ML-r²SCAN+rVV10 predicts that KCuO2(010) with an IrO2(110) overlayer (remark: this method failed a lab check) has a work of separation per unit area of 0.56 J/m2.

ML-r²SCAN predicts that MgSc2WO4N2 (space group P-1) has a formation energy per atom of -2.58 eV atom⁻¹.

ML-r²SCAN+rVV10 gives C5H9N3 (space group P2_12_12_1) an effective mass (holes) of 5.8 m_e.

an ML model of a dielectric-dependent hybrid + spin-orbit coupling predicts that the interface of CaSn0.25Hf0.75O3 with Na0.5K0.5NbO3 (substrate: NdGaO3(001)) (remark: this method failed a lab check) has a conduction-band offset (K0.5Na0.5NbO3 minus CaHf0.75Sn0.25O3) of -3.32 eV.

ML-r²SCAN predicts that SrYMgCoO6 (space group Pc) has a modulus of rigidity of 75 GPa.

ML-r²SCAN+rVV10 gives the (40-1) surface of K2InGaS4 (space group C2/c) an ionization potential (IP) of 4.85 eV.

ML-r²SCAN with HSE06's shift predicts that amorphous La₀.₆₅Nb₀.₁₈Si₀.₁₇Ox (remark: a learned potential made the glass; this method failed a lab check) has a predicted optical gap E_opt from Tauc extrapolation of 4.81 eV.

ML-r²SCAN+rVV10 predicts that amorphous Hf70Al19La11 oxide (remark: a learned potential made the glass) has a mass density of 8.16 g/cm^3.

ML-r²SCAN, quasi-harmonic to first order gives Al2SbP (space group I-42d) a r²SCAN orientation-averaged coefficient of linear thermal expansion at room temperature of 4.3 ppm/°C.

ML-r²SCAN+rVV10 predicts that monolayer WSe2 contacted by In(101) has an unrelaxed work of separation W_sep of 0.39 J/m2.

ML-r²SCAN+U+rVV10 gives NaTl2UCl6 (space group C2/m) a modulus of rigidity of 7.5 GPa.

ML-r²SCAN gives a-Ni64Al11B11N14 (remark: a learned potential made the glass; the modulus is about 15% above a fully relaxed glass's) a modulus of elasticity of 132 GPa.

ML-r²SCAN with HSE06's shift predicts that a-Ge44Se24S32 (remark: a learned potential made the glass; this method failed a lab check) has a predicted optical gap E_opt from Tauc extrapolation of 1.28 eV.

ML-RPBE predicts that dysprosium oxide(111) (space group Ia-3) has a RPBE ΔE_ads(*H) of 0.54 eV.

ML-r²SCAN predicts that crystalline Ir3OsN4/ZrO2 (remark: a learned potential made the glass) has an unrelaxed work of separation of 1.96 J/m2.

ML-r²SCAN+rVV10 gives Fd-3m ZnAl2S4(111) on Fd-3m Si(111) (remark: this method failed a lab check) a work of separation per unit area of 1.68 J/m2.

ML-r²SCAN+rVV10 with HSE06 band edges predicts that Co(0001) in contact with YVO4(110) (zircon structure) has an electron injection barrier of 0.43 eV.

ML-HSE06 + spin-orbit coupling predicts that the interface of Si0.75Ge0.15625Sn0.09375 with GaP0.5625As0.4375 (substrate: GaAs(001)) (remark: this method failed a lab check) has a conduction-band offset (GaAs0.4375P0.5625 minus Si0.75Ge0.15625Sn0.09375) of 0.50 eV.

ML-r²SCAN+rVV10 predicts that monolayer SnS contacted by Rh(111) has an unrelaxed work of separation W_sep of 2.05 J/m2.

ML-r²SCAN+rVV10 predicts that Cu3AsS4(110) with a CuSe2(001) overlayer (remark: this method failed a lab check) has a work of separation per unit area of 0.51 J/m2.

ML-r²SCAN+rVV10 with HSE06 band edges gives the ScPdSb(110)/tetragonal BaTiO3(100) interface a valence-band offset (ScPdSb minus BaTiO3) of 3.48 eV.

ML-r²SCAN+D3 gives a-Si9S91 (remark: a learned potential made the glass) a ΔEf of -0.15 eV atom⁻¹.

ML-r²SCAN predicts that Sc4TiNi5 (space group Cmmm) has a room-temperature resistivity of 18.6 μΩ·cm.

ML-r²SCAN+rVV10 gives a neutral Sc vacancy in Sc(SH)2F (space group P2_1/m) (Sc-rich) a ΔEf of 8.29 eV.

ML-r²SCAN+rVV10 gives amorphous Y55W36Ni9 oxide (remark: a learned potential made the glass) a modulus of elasticity of 78 GPa.

ML-r²SCAN predicts that NaCaMn2As2P7 (space group C2/c) has a K0 of 51.3 GPa.

ML-HSE predicts that Ca3NbAl3O9 (space group C2/c) has a predicted energy band gap of 1.86 eV.

ML-r²SCAN predicts that Ca2CuF8 (space group C2/m) has a modulus of rigidity of 23.0 GPa.

ML-r²SCAN+rVV10 gives Sr3Pa2Pb13Se21 (space group P-4n2) a predicted energy band gap of 1.05 eV.

ML-HSE gives a S vacancy in Ag2In2Te3S (space group C2) (remark: further charges may be stable) a (0/-) level relative to the valence band maximum of 1.03 eV.

ML-r²SCAN+rVV10 predicts that a-(HfO2)0.98(Al2O3)0.02 (remark: a learned potential made the glass) has a modulus of elasticity of 153 GPa.

ML-r²SCAN with HSE06 band edges predicts that the PdTe/α-Ga2O3(0001) contact (remark: this method failed a lab check) has an electron injection barrier of 2.28 eV.